Surrogate-model predictions

## orthorhombic Pt2Ge3(201)/half-Heusler LiZnN(100) stack
ML-predicted r2SCAN+rVV10 results
remark: this method failed a lab check: work of separation
work of separation: 1.98 J/m²

## C2/m NbAs2(001) on Fddd TiSi2(111)
ML-predicted r2SCAN+rVV10 results
work of separation: 2.8 J/m²

## tetragonal MoSi2(101)/hexagonal Co(0001) stack
ML-predicted r2SCAN+rVV10 results
work of separation: 4.23 J/m²

## hexagonal Nb2GaC(0001)/foordite SnNb2O6(100) stack
ML-predicted r2SCAN+rVV10 results
remark: this method failed a lab check: work of separation
work of separation: 1.58 J/m²

## cubic AuZn(100)/cubic PbTe(100) stack
ML-predicted r2SCAN+rVV10 results
remark: this method failed a lab check: work of separation
work of separation: 1.12 J/m²

## C40 NbGe2(10-11)/hexagonal YCu5(10-10) stack
ML-predicted r2SCAN+rVV10 results
work of separation: 2.63 J/m²

## I41/amd YSi2(101) on I4/m CsAgO(110)
ML-predicted r2SCAN+rVV10 results
remark: this method failed a lab check: work of separation
work of separation: 1.06 J/m²

## cubic LaSb(100)/tetragonal BiOI(001) stack
ML-predicted r2SCAN+rVV10 results
remark: this method failed a lab check: work of separation
work of separation: 0.29 J/m²

## I4/mmm CaO2(001) on Fd-3m MgSc2S4(100)
ML-predicted r2SCAN+rVV10 results
work of separation: 0.48 J/m²

## TiSi2(111) (Fddd)/hexagonal MnAs(10-10) stack
ML-predicted r2SCAN+rVV10 results
work of separation: 1.92 J/m²

## P-43m Cu3VSe4(100) on Pm-3m SrTiO3(100)
ML-predicted r2SCAN+rVV10 results
work of separation: 1 J/m²

## orthorhombic Cu2GeTe3(101)/hexagonal Cr2AlC(0001) stack
ML-predicted r2SCAN+rVV10 results
work of separation: 3.04 J/m²

## hexagonal Co(10-11)/cubic Sc3InN(100) stack
ML-predicted r2SCAN+rVV10 results
work of separation: 3.22 J/m²

## W(110) on top of NaTaO3(010)
ML-predicted r2SCAN+rVV10 results
remark: this method failed a lab check: a work of adhesion's change between two substrates
work of separation: 0.9 J/m²

## trigonal Co2AlSi2(01-11)/fcc Al(111) stack
ML-predicted r2SCAN+rVV10 results
work of separation: 2.4 J/m²

## fcc Cu(100)/monoclinic ScNbO4(110) stack
ML-predicted r2SCAN+rVV10 results
remark: this method failed a lab check: work of separation
work of separation: 0.89 J/m²

## cubic ZrRh3(111)/cubic ScPt(111) stack
ML-predicted r2SCAN+rVV10 results
work of separation: 3.5 J/m²

## W(110) on top of MgAl2O4(001)
ML-predicted r2SCAN+rVV10 results
remark: this method failed a lab check: a work of adhesion's change between two substrates
work of separation: 1.15 J/m²

## I4/mmm VNi3(112) on P63/mmc Zr2InN(0001)
ML-predicted r2SCAN+rVV10 results
work of separation: 4.84 J/m²

## cubic LaSn3(110)/rhombohedral RbTmS2(0001) stack
ML-predicted r2SCAN+rVV10 results
remark: this method failed a lab check: work of separation
work of separation: 0.38 J/m²

## Pnma PtSi(011) on P42/mnm TaO2(110)
ML-predicted r2SCAN+rVV10 results
work of separation: 1.62 J/m²

## P63/mmc NiAs(10-10) on Pm-3m HoMg(100)
ML-predicted r2SCAN+rVV10 results
work of separation: 3.48 J/m²

## hexagonal Co(10-10)/tetragonal Sn(110) stack
ML-predicted r2SCAN+rVV10 results
work of separation: 2.74 J/m²

## cubic YPd3(110)/tetragonal Ta5Si3(110) stack
ML-predicted r2SCAN+rVV10 results
work of separation: 4 J/m²